Predictions of a model fitted to DFT for known or invented materials

ML-r²SCAN run on CuCd2InS4 in I-4, at 300 K finished: LTC along the c-axis = 7.1 W/mK
ML-r²SCAN run on trigonal Pr3Ga2AlO9 in P-3m1 finished: bulk modulus (K) = 206 GPa
ML-r²SCAN+rVV10 run on KEuS2 in R-3m, (10-110) surface finished: tensile surface stress τ averaged over in-plane directions = 0.35 N/m
ML-r²SCAN run on Y5CuPb3 in P63/mcm finished: ε_2 at 1.25 eV excluding the intraband (Drude) term = 19.6
ML-r²SCAN+rVV10 run on trigonal SrGaAs in P3m1 finished: energy separation to the next conduction band = 1.24 eV
ML-r²SCAN run on trigonal Ba2Ce4Ni11 in P-3m1 finished: maximum on-site magnetic moment = 0.59 μB
ML-r²SCAN run on orthorhombic BaSr3Sb6Pd6 in Immm, (100)-oriented surface finished: tensile surface stress τ averaged over in-plane directions = 0.87 N/m
ML-r²SCAN run on orthorhombic rubidium tetrafluorozincate (Rb2ZnF4) in Pnma finished: ZPE = 33.7 meV atom⁻¹